Surrogate-model predictions

According to ML-predicted r2SCAN+rVV10, Cr2O3(01-12) with a Pm(0001) overlayer (remark: this method failed a lab check: work of separation) has a work of separation of 2.35 J/m².
At the ML-predicted r2SCAN+rVV10 level, CsPbF3(110) with an Al(110) overlayer (remark: this method failed a lab check: work of separation) shows a work of separation of 0.84 J/m².
According to ML-predicted r2SCAN+rVV10, Sb2Se3(101) with a PbClF(001) overlayer has a work of separation of 0.21 J/m².
According to ML-predicted r2SCAN+rVV10, V2AlC(0001) with a ZrRu(110) overlayer has a work of separation of 4.52 J/m².
At the ML-predicted r2SCAN+rVV10 level, the CoSi2(111) (fluorite structure)/Pt3Sn(111) interface (remark: this method has passed no lab check, and failed one on pairs that react) shows a work of separation of 3.25 J/m².
At the ML-predicted r2SCAN+rVV10 level, PrBr3(10-10) with a Ti(0001) overlayer (remark: this method failed a lab check: work of separation) shows a work of separation of 1 J/m².
According to ML-predicted r2SCAN+rVV10, CdCN2(11-20) with a Si(100) overlayer has a work of separation of 1.63 J/m².
According to ML-predicted r2SCAN+rVV10, NdCd(111) with a MgAu(110) overlayer has a work of separation of 1.72 J/m².
At the ML-predicted r2SCAN+rVV10 level, fcc Co(110) with a Ni2In3(01-11) overlayer shows a work of separation of 2.7 J/m².
At the ML-predicted r2SCAN+rVV10 level, AlTaO4(010) with a MgS(100) overlayer shows a work of separation of 0.6 J/m².
At the ML-predicted r2SCAN+rVV10 level, Pd3Sn(100) with a Nb5B6(010) overlayer shows a work of separation of 4.47 J/m².
At the ML-predicted r2SCAN+rVV10 level, the Ta3N5(011) (pseudobrookite structure)/Ni(111) interface (remark: this method failed its lab check) shows a work of separation of 1.99 J/m².
At the ML-predicted r2SCAN+rVV10 level, the WO2(111) (tugarinovite structure)/Sc(0001) interface (remark: this method has passed no lab check, and failed one on pairs that react) shows a work of separation of 3.31 J/m².
According to ML-predicted r2SCAN+rVV10, YAg(111) with a Co2FeSi(111) overlayer has a work of separation of 3.86 J/m².
According to ML-predicted r2SCAN+rVV10, TcP3(100) with a Cr5B3(112) overlayer (remark: this method failed a lab check: work of separation) has a work of separation of 3.63 J/m².
At the ML-predicted r2SCAN+rVV10 level, Cr3C(010) with a NiGe(001) overlayer shows a work of separation of 4.24 J/m².
At the ML-predicted r2SCAN+rVV10 level, Ag(111) with a Rh2P(111) overlayer shows a work of separation of 2.2 J/m².
At the ML-predicted r2SCAN+rVV10 level, LaOF(101) with a PtSi(011) overlayer (remark: this method failed a lab check: work of separation) shows a work of separation of 1.21 J/m².
At the ML-predicted r2SCAN+rVV10 level, Pm-3m LaPb3(110) on P4/mmm FePd(001) shows a work of separation of 2.23 J/m².
According to ML-predicted r2SCAN+rVV10, TaAs2(10-1) with an YSi(001) overlayer has a work of separation of 1.46 J/m².
According to ML-predicted r2SCAN+rVV10, Pm-3m MgAu(100) on P42/m PdS(001) (remark: this method failed a lab check: work of separation) has a work of separation of 2.67 J/m².
At the ML-predicted r2SCAN+rVV10 level, CoGa(110) with a Ni3Se2(01-12) overlayer shows a work of separation of 1.61 J/m².
At the ML-predicted r2SCAN+rVV10 level, ThCl4(101) with a Ti5Se4(110) overlayer (remark: this method failed a lab check: work of separation) shows a work of separation of 0.64 J/m².
According to ML-predicted r2SCAN+rVV10, Rb2Se(110) with a NbAs2(20-1) overlayer (remark: this method failed a lab check: work of separation) has a work of separation of 0.62 J/m².
According to ML-predicted r2SCAN+rVV10, Nb6C5(110) with a NiMnSb(111) overlayer has a work of separation of 3.8 J/m².
According to ML-predicted r2SCAN+rVV10, hexagonal BN(0001) with a TbTe(100) overlayer (remark: this method failed a lab check: work of separation) has a work of separation of 0.31 J/m².
At the ML-predicted r2SCAN+rVV10 level, the IrSi(011) (MnP structure)/Fe(110) interface (remark: this method has passed no lab check, and failed one on pairs that react) shows a work of separation of 3.58 J/m².
According to ML-predicted r2SCAN+rVV10, Ir4Si5(001) with a TiAlN2(001) [rock salt (100)] overlayer has a work of separation of 2.66 J/m².
At the ML-predicted r2SCAN+rVV10 level, the Sr-ended SrZrO3(010) (orthorhombic perovskite structure)/Pt(111) interface (remark: this method failed a lab check: a work of adhesion's change between two substrates) shows a work of separation of 1.22 J/m².
According to ML-predicted r2SCAN+rVV10, LiBr(100) with a Ga(001) overlayer (remark: this method failed a lab check: work of separation) has a work of separation of 0.32 J/m².
At the ML-predicted r2SCAN+rVV10 level, Pt(111) with a Ti3AlN(110) overlayer shows a work of separation of 5.94 J/m².
At the ML-predicted r2SCAN+rVV10 level, RuAs2(010) with a ZnSe(110) overlayer shows a work of separation of 1.15 J/m².